Predictions of a model fitted to DFT:

compound & symmetry & theory & predicted energy band gap [eV] \\
\hline
Sc2LiC2 & C2/c & ML-r2SCAN & 0.00 \\
LiWO4 & Cmmm & ML-r²SCAN+U & 0.99 \\